ML estimates for known or invented materials (not simulated directly):

Formula, Symmetry, System, Functional, Remark, Transition level ε(0/+) measured from the VBM [eV]
Cs3ZnH5, #140, Cu in an interstitial position, ML-r²SCAN with HSE06 band edges, further charges may be stable, 2.9